Estimated by a model fitted to DFT

When Ca in place of one Ga atom next to Cu substituting for Ga in wurtzite GaN is calculated with estimated HSE06, the reaction energy gain for Ca_Ga(-1) + Cu_Ga(-1) → Ca_Ga–Cu_Ga(-2) is -0.19 eV.
When one Si atom in place of a host Al atom next to an extra Mn atom between lattice sites in wurtzite AlN (P63mc) is calculated with ML-HSE06, the binding energy for Si_Al(+1) + Mn_i(+3) → Si_Al–Mn_i(+4) is -1.61 eV.
We ran ML-HSE06 on calcium substituting for indium paired with a H_i interstitial in bixbyite In2O3 and found that its binding energy (attraction positive) for Ca_In(0) + H_i(+1) → Ca_In–H_i(+1) is 0.46 eV.
When Be on the C site beside a B atom occupying a Si site in 4H-SiC is calculated with ML-HSE06, the fixed-charge binding energy for B_Si(-1) + Be_C(-1) → B_Si–Be_C(-2) is 0.23 eV.
We ran ML-predicted HSE06 on a complex of Li substituting for Si and interstitial K in α-quartz SiO2 and found that its binding energy (positive if they attract) (Fermi level at mid-gap) is 3.29 eV.
When Be on Al's site next to interstitial Co in corundum (Al2O3) is calculated with ML-HSE06, the binding energy (positive if they attract) (between neutral defects) is 6.63 eV.
When the N_Ge-P_Ge complex in diamond-cubic Ge (Fd-3m) is calculated with ML-predicted HSE06, the binding energy at E_F = mid-gap is 1.1 eV.
We ran surrogate HSE06 on Be on Zn's site next to Cl on O's site in wurtzite ZnO (P63mc) and found that its binding energy with the Fermi level at the conduction band's bottom is 0.41 eV.
When Sc on Ge's site next to interstitial Na in zinc-blende SiGe (an ordered alloy) is calculated with estimated HSE06, the Fermi-level-dependent binding energy at the valence band's top is 0.57 eV.
When C on O's site next to interstitial Cr in monoclinic HfO2 is calculated with ML-HSE06, the binding energy (attraction positive) for C_O(+4) + Cr_i(+2) → C_O–Cr_i(+6) is -0.76 eV.
When an extra, interstitial sodium atom beside interstitial chlorine in Si-I is calculated with estimated HSE06, the binding energy of the neutral pair is 0.6 eV.
When one N atom in an interstitial position in the first coordination shell of the O monovacancy in HfZrO4 (Pc) (an ordered alloy) is calculated with ML-estimated HSE06, the binding energy of the +5 complex is 0.25 eV.